{"formula": "P3121 BeF2(10-10) on Ibam SiS2(100)", "xc": "ML-r2SCAN+rVV10 with HSE06 band edges", "valence offset (film less substrate) [eV]": -5.0}
{"formula": "rhombohedral AlF3(11-20) grown on trigonal SiO2(10-11), lattice match 3", "xc": "ML-r2SCAN+rVV10 with HSE06 band edges", "valence offset (film less substrate) [eV]": -2.9}
{"formula": "Pnnm InS(010) on Fm-3m SnTe(100), fit 2", "xc": "ML-r2SCAN+rVV10 with HSE06 band edges", "valence offset (film less substrate) [eV]": -1.6}
{"formula": "rhombohedral CuInO2(01-12) grown on monoclinic BiVO4(110)", "xc": "ML-r2SCAN+rVV10 with HSE06 band edges", "valence offset (film less substrate) [eV]": 1.5}
{"formula": "monoclinic TiS3(001) grown on tetragonal SrTiN2(001)", "xc": "ML-r2SCAN+rVV10 with HSE06 band edges", "valence offset (film less substrate) [eV]": -0.5}
{"formula": "cubic InAs(110) grown on orthorhombic perovskite YScO3(001)", "xc": "ML-r2SCAN+rVV10 with HSE06 band edges", "valence offset (film less substrate) [eV]": 2.3}
{"formula": "orthorhombic GeS(100) grown on monoclinic LaNbO4(110)", "xc": "ML-r2SCAN+rVV10 with HSE06 band edges", "valence offset (film less substrate) [eV]": 1.9}
{"formula": "trigonal HfS2(0001) grown on orthorhombic KAuO2(011)", "xc": "ML-r2SCAN+rVV10 with HSE06 band edges", "valence offset (film less substrate) [eV]": -0.3}
{"formula": "cubic SnTe(111) grown on rhombohedral ZnTiO3(0001)", "xc": "ML-r2SCAN+rVV10 with HSE06 band edges", "valence offset (film less substrate) [eV]": 3.7}
{"formula": "orthorhombic LaGaO3(110) grown on cubic GaN(110)", "xc": "ML-r2SCAN+rVV10 with HSE06 band edges", "valence offset (film less substrate) [eV]": -1.6}
{"formula": "tetragonal MgSiAs2(101) grown on tetragonal AlInAs2(100) [zincblende (110)]", "xc": "ML-r2SCAN+rVV10 with HSE06 band edges", "valence offset (film less substrate) [eV]": -0.1}
{"formula": "trigonal MgBr2(0001) grown on palmierite-type Sr3V2O8(0001)", "xc": "ML-r2SCAN+rVV10 with HSE06 band edges", "valence offset (film less substrate) [eV]": -2.4}